Surrogate-model predictions

Q: What does surrogate HSE06 give for a complex of substitutional S on the O site and a single La atom replacing Hf at nearest-neighbour separation in HfZrO4 (Pc) (an ordered alloy) (remark: shallow levels aren't counted)?
A: The ε(+3/+1) above the valence band maximum is 1.69 eV.

Q: What does ML-estimated HSE06 give for the In-on-Al substitution and a single Fe atom replacing Al on neighbouring sites in wurtzite AlN (remark: shallow levels aren't counted)?
A: The +1/0 level, VBM-referenced is 0.45 eV.

Q: What does ML-estimated HSE06 give for the Si vacancy in the first coordination shell of interstitial K in α-quartz SiO2 (remark: shallow levels aren't counted)?
A: The E(-1/-2) − E_VBM is 4.85 eV.

Task: estimate the surrogate HSE06 result for the 1NN complex of substitutional C on the O site with the Cd-on-Hf substitution in monoclinic HfO2 (remark: shallow levels aren't counted).
Answer: -3/-4 ionization level above the VBM 3.81 eV